Machine-learning estimates for materials that may not exist (not simulated directly).

When Sr2GePdF12 [P21/m] is calculated with ML-r2SCAN, the longitudinal sound velocity is 4.28 km/s.